Estimates for ideal, clean interfaces

Q: What does ML-estimated r2SCAN+rVV10 give for I4/mmm Pt2Si(101) on Fd-3m YPt2(111)?
A: The work per unit area to separate the interface into two free surfaces is 3.3 J/m².

Q: What does ML-estimated r2SCAN+rVV10 give for hexagonal NbSe2(0001)/cubic Si(111) (remark: this method failed a lab check: work of separation)?
A: The work per unit area to separate the interface into two free surfaces is 1.42 J/m².

Task: estimate the ML-estimated r2SCAN+rVV10 result for hexagonal SrAg5(0001)/orthorhombic BaAg2(011).
Answer: work per unit area to separate the interface into two free surfaces 1.34 J/m²

Q: What does ML-estimated r2SCAN+rVV10 give for cubic RuAl(110)/tetragonal TaP(103)?
A: The work per unit area to separate the interface into two free surfaces is 3.75 J/m².

Task: estimate the ML-estimated r2SCAN+rVV10 result for fcc Pd(100)/orthorhombic Pt3Ge2(100).
Answer: work per unit area to separate the interface into two free surfaces 3.44 J/m²

Task: estimate the ML-estimated r2SCAN+rVV10 result for hexagonal TiB2(10-11)/cubic Rb2O(111) (remark: this method failed a lab check: work of separation).
Answer: work per unit area to separate the interface into two free surfaces 0.6 J/m²

Task: estimate the ML-estimated r2SCAN+rVV10 result for tetragonal CuAl2(110)/hcp Lu(0001).
Answer: work per unit area to separate the interface into two free surfaces 2.94 J/m²

Q: What does ML-estimated r2SCAN+rVV10 give for rhombohedral PdCoO2(0001)/cubic Mo3Si(100)?
A: The work per unit area to separate the interface into two free surfaces is 5.36 J/m².

Q: What does ML-estimated r2SCAN+rVV10 give for orthorhombic SrSn(001)/rhombohedral CaGa2As2(10-14) (remark: this method failed a lab check: work of separation)?
A: The work per unit area to separate the interface into two free surfaces is 0.8 J/m².

Task: estimate the ML-estimated r2SCAN+rVV10 result for 1T'-MoTe2(001)/cubic Ir(110).
Answer: work per unit area to separate the interface into two free surfaces 1.97 J/m²

Task: estimate the ML-estimated r2SCAN+rVV10 result for orthorhombic Ir2Si(100)/hexagonal ZnS(10-10) (remark: this method failed a lab check: work of separation).
Answer: work per unit area to separate the interface into two free surfaces 1.75 J/m²

Q: What does ML-estimated r2SCAN+rVV10 give for cubic Sr3SnO(110)/cubic CoSi(100)?
A: The work per unit area to separate the interface into two free surfaces is 1.48 J/m².